Estimated by a model fitted to DFT

At the surrogate HSE06 level, the Hf_Si-Cr_i complex in diamond cubic elemental silicon shows a binding energy (positive if they attract) (Hf_Si(0) + Cr_i(+1) → Hf_Si–Cr_i(+1)) of 0.31 eV. At the estimated HSE06 level, the Al_Ga-O_i complex in zinc-blende gallium monoarsenide shows a binding energy (positive if they attract) (between neutral defects) of 0.31 eV. According to ML-estimated HSE06, Li on Mo's site next to S on Mo's site in 2H-MoS2 in P63/mmc has a binding energy (positive if they attract) (Li_Mo(-1) + S_Mo(0) → Li_Mo–S_Mo(-1)) of 1.11 eV. At the ML-predicted HSE06 level, the Lu_In-N_O complex in bixbyite diindium trioxide shows a binding energy (positive if they attract) (Lu_In(0) + N_O(-1) → Lu_In–N_O(-1)) of -0.31 eV.